Machine-learning estimates for real and hypothetical materials (not simulated directly)

With ML-r²SCAN with hybrid band edges, we obtain for a Ho0.6Lu0.4O1.5/GaP gate stack (remark: a learned potential made the glass; this method failed a lab check; 4f levels left out) an electron tunneling barrier of 1.19 eV. With ML-DFT (r2SCAN), we obtain for a (010) slab of melanotekite (Pb2Fe2Si2O9) a VBM depth below vacuum of 5.39 eV. With ML-r²SCAN+U, we obtain for a (100) slab of Na2UMoO6 in No. 14 an E_surf of 0.99 J/m2. With ML-r²SCAN+rVV10 with HSE06 band edges, we obtain for a GaP(111)B/cubic ZrO2(111) stack an E_v(GaP) - E_v(ZrO2) of 2.99 eV. With ML-DFT (r2SCAN), we obtain for the (1110) surface of GeSi4Se4S2 in I-4m2 a VBM depth below vacuum of 5.49 eV. Calculations on a neutral Sr vacancy in Sr2ZnTeO6 in P-1 (Sr-rich) with ML-r²SCAN+U yield an energy of formation of 10.09 eV. With ML-DFT (r2SCAN), we obtain for a (001) slab of CaAl4Sn5 in No. 123 a H adsorption energy (r2SCAN) of 0.21 eV. With ML-DFT (r2SCAN), we obtain for LiDy7O12 in No. 14 a heat of formation of -3.54 eV/atom. With ML-r²SCAN+rVV10 with HSE06 band edges, we obtain for the Os(0001)/1L arsenene junction (remark: this method failed a lab check) a Schottky barrier to the conduction band of 0.86 eV. Calculations on CuS on AlGaN2(0001) with ML-r²SCAN with HSE06 band edges (remark: this method failed a lab check) yield a Schottky barrier to the conduction band of 1.47 eV. Calculations on an Ag2ZnSnS4(001)/orthorhombic CsPbBr3(010) stack with ML-r²SCAN+rVV10 with HSE06 band edges yield an E_v(Ag2ZnSnS4) - E_v(CsPbBr3) of -0.03 eV. Calculations on a (150) slab of SrAuGa3 in No. 63 with ML-DFT (r2SCAN) yield an E_surf of 0.87 J/m2. Calculations on the Ni(100)/1L HfSe2 junction with ML-r²SCAN+rVV10 with HSE06 band edges (remark: this method failed a lab check) yield a Schottky barrier to the conduction band of 0.25 eV. Calculations on a (11-20) slab of Sr3LaInO6 in No. 167 with ML-DFT (r2SCAN) yield an E_surf of 0.86 J/m2. Calculations on ScBe28AlCu8Ni22 in I4/mmm with ML-r²SCAN, from the Fermi surface yield a direction-averaged plasma frequency of 4.12 eV. With ML-DFT (r2SCAN), we obtain for Ga3SbAs2 in Cc a G of 42.0 GPa.